Estimates, from a fitted model

Each compound, then its ML-estimated bandgap [eV]
ZnGe0.9Sn0.1GaN3 (P63mc): 2.88
Li2 Ni1 O8 Se2 (Pbca, orthorhombic): 4.08
Ga2 Si1 Te1: 1.45
Bi5 Cl1 O7: 2.86
CsGe0.92Si0.08Se3: 1.97
SrBeSb: 0.85
Cs2Sn0.95Fe0.05As2: 1.06
Se0.25S0.75 (P3221): 2.41